Surrogate-model predictions

At the ML-predicted r2SCAN+rVV10 level, InGaSb2 (100) [zincblende (110)] on top of CaO2 (001) shows an ideal work of separation (W_sep) of 1.28 J/m2.
According to ML-predicted r2SCAN+rVV10, Fm-3m Co(111) on P4/mbm Nb3B2(110) has an ideal work of separation (W_sep) of 4.8 J/m2.
At the ML-predicted r2SCAN+rVV10 level, the Ba (110)/N-terminated Ta2N (0001) interface (remark: this method has passed no lab check, and failed one on pairs that react) shows a separation work of 2.18 J/m2.
According to ML-predicted r2SCAN+rVV10, HfB2 (10-11) on top of Na (100) has an ideal work of separation (W_sep) of 1.29 J/m2.
At the ML-predicted r2SCAN+rVV10 level, Co2FeAl (111) on top of Ba3Nb2O8 (0001) (remark: this method failed a lab check: work of separation) shows an ideal work of separation (W_sep) of 0.36 J/m2.
According to ML-predicted r2SCAN+rVV10, HfRu (110) on top of V3Si (110) has an ideal work of separation (W_sep) of 4.65 J/m2.
According to ML-predicted r2SCAN+rVV10, PtSn2 (111) on top of ZrAl3 (001) has an ideal work of separation (W_sep) of 1.69 J/m2.
According to ML-predicted r2SCAN+rVV10, the Ru (0001)/IrO2 (101) interface (remark: this method has passed no lab check, and failed one on pairs that react) has a separation work of 3.54 J/m2.
According to ML-predicted r2SCAN+rVV10, MgF2 (100) on top of Ca2Si (001) has an ideal work of separation (W_sep) of 0.77 J/m2.
At the ML-predicted r2SCAN+rVV10 level, Ta3AlC2 (0001) on top of SnO (001) (remark: this method failed a lab check: work of separation) shows an ideal work of separation (W_sep) of 1.73 J/m2.
According to ML-predicted r2SCAN+rVV10, Pmmn Ag3Sn(001) on P6/mmm TiB2(10-12) has an ideal work of separation (W_sep) of 2.36 J/m2.
At the ML-predicted r2SCAN+rVV10 level, Sb2Te3 (0001) on top of cubic CdS (111)A shows an ideal work of separation (W_sep) of 0.32 J/m2.